Machine-learned estimates follow: all values approximate what the named method would give, and none is a calculation or measurement. Some random noise has been added.

The entry for Ag(001) in contact with rutile-type IrO2(101) across an interface containing 1.2e15 atoms/cm² of C (remark: this method has passed no lab check, and failed one on pairs that react) records the ML-r2SCAN+rVV10 work of separation as 0.3 J/m2.
We consider Mo(110) on Nb2O5(111) (B-type pentoxide structure) with 13.9 S atoms per square nanometre between them (remark: not checked against measurements), for which the ML-r2SCAN relaxed work of adhesion is 0.11 J/m2.
[ML-r2SCAN] The work of separation after relaxation for Ag(001) on anti-anatase-type Mo2N(001) with 12.5 Cl atoms per square nanometre trapped beneath the film (remark: not checked against measurements) is 1.53 J/m².
Checked the ML-r2SCAN bulk-to-interface segregation energy for a single Mg atom replacing Si at the interface that SiGe(001) forms with CaSi (CrB type) (remark: an idealized interface) and got about -0.9 eV.
In ML-r2SCAN+rVV10, the interfacial work of separation associated with β-NaFeO2-type LiGaO2(100) covered first with 2.1e14 atoms/cm² of C and then with Zn(0001) (remark: this method failed a lab check: a work of adhesion's change between two substrates) is 1.5 J/m².
In ML-HSE06, the interstitial-to-cluster binding energy associated with interstitial Li bound to the P3V cluster in Ge (remark: all defects neutral) is about 2.5 eV.
Within ML-r2SCAN, the work of adhesion (energy per area to part the interface into relaxed surfaces, leaving the impurity where the energy is lower) for the interface between In(101) and rock salt-type ZrC(001) containing 1.4e15 atoms/cm² of C (remark: not checked against measurements) comes to 0.86 J/m².
ML-r2SCAN+rVV10 relaxed separation work (lower of the values for leaving the impurity on the film or on the substrate) for the Ti(0001)/rhombohedral trifluoride-type AlF3(10-10) interface after the addition of 13.3 Cl atoms per square nanometre (remark: this method failed a lab check: a work of adhesion's change between two substrates): 0.21 J/m2.
Here the relaxed interfacial work of separation for the Al3Sc(111)/Zr-ended aluminium diboride-type ZrB2(0001) junction incorporating 0.19 ML of C (remark: this method has passed no lab check, and failed one on pairs that react) is given by ML-r2SCAN+rVV10 as about 3.9 J/m².
If you need the segregation energy (final minus initial energy as the dopant leaves the semiconductor interior for the best interface site) for a substitutional Mg atom at the SiGe(001) face beneath a layer of VP4 (remark: an idealized interface), ML-r2SCAN gives -1.92 eV.
The value we adopt for the ML-r2SCAN relaxed work of adhesion of AgMg(110) deposited over 5.5e14 atoms/cm² of B on LaScO3(100) (orthorhombic perovskite structure) (remark: not checked against measurements) is 1.5 J/m2.
What does ML-r2SCAN+rVV10 give for the relaxed separation work (lower of the values for leaving the impurity on the film or on the substrate) of the interface between Ti(0001) and LaScO3(010) (orthorhombic perovskite structure) containing an amount of S equivalent to 1.08 ML (remark: this method failed a lab check: a work of adhesion's change between two substrates)? about 0.4 J/m2.
Q: What is the ML-HSE06 neutral-state binding energy for Ge occupying one Al site and the Ni_i defect side by side in α-Al2O3? A: 1.45 eV.
Here the best-site segregation energy for an extra Ta atom between lattice sites placed at the PdCu-on-Ge(001) interface (remark: an idealized interface) is given by ML-r2SCAN as -2.83 eV.
In ML-HSE06, the pair stabilization energy (energy saved by combining two neutral defects into a neutral complex) associated with a substitutional Fe atom immediately neighbouring the Ti_i defect in Si is 2.6 eV.
